Estimates, from a fitted model

# ML-estimated bandgap [electronvolts]; ML-estimated Debye temperature [K]; ML-estimated high-frequency dielectric constant; ML-estimated atomic volume Ω [Å³]
Fe0.17ZrSe1.4S0.6 (P-3m1, trigonal) is 0.59, 240, 11.4, 23.1
K4SiSe4 is 2.86, 170, 3.62, 31.9
RbPrTe2 is 2.23, 170, 6.0, 39.1
CsMg0.6W1.4O6 (Fd-3m, cubic) is 4.14, 280, 3.29, 16.49
Na2PN3 is 4.08, 590, 3.32, 11.86
In3Sc3Tb2Si9O30 is 5.95, 570, 3.05, 12.18
C14H9O0.06S0.94 is 1.91, 260, 3.59, 10.52
BaEu2O4 is 3.62, 330, 4.30, 16.28
WTiAg2O6 is 2.78, 260, 5.1, 12.55
F2Ge0.75Pb0.25 is 4.50, 200, 3.09, 16.08
CdSc2Se2S2 is 1.88, 250, 6.4, 23.5
Fe2Ca2SO8 is 2.40, 460, 3.48, 12.42
In0.15Ga0.85P (F-43m) is 2.25, 410, 9.1, 21.1
NiIn2Se4 is 0.97, 180, 8.5, 24.7
SnAgK2Te4 is 0.89, 140, 7.7, 34.0
Ba3Nd2P4S16 is 3.35, 240, 4.97, 25.0
Al0.85Ga0.15As0.5Sb0.5 is 1.54, 320, 9.7, 25.6
GaCa2SbS6 is 2.34, 270, 5.5, 24.0
Cd4Co0.005Sn0.05Ge0.95S6 is 2.49, 220, 5.6, 23.5
LiO10SmTe4 is 3.85, 270, 4.18, 15.51
Mg0.8Cd0.2O is 4.89, 680, 3.36, 10.13
H4C6S3Cl2 is 2.66, 220, 3.69, 14.87
Ga1.94In0.06O3 is 4.83, 540, 3.59, 10.54
Na2MgSiS4 is 4.23, 330, 4.08, 20.8
In2GaAlAs4 is 1.19, 290, 10.3, 25.0
Cl8Cu12P2Se14Zr is 1.59, 220, 6.4, 21.9
K3Co2AsTe11 is 0.62, 150, 10.7, 31.8
Ca0.9Cd0.1Te is 3.04, 230, 6.2, 31.5
Cu2Sn0.47Si0.53S3 (Cc, monoclinic) is 1.50, 310, 7.8, 18.77
BiNaK2Cl6 is 3.21, 190, 3.04, 29.2
AgGdP4O12 is 5.37, 390, 2.78, 13.21
K0.89Rb0.11LiBr2 is 6.86, 190, 2.59, 29.4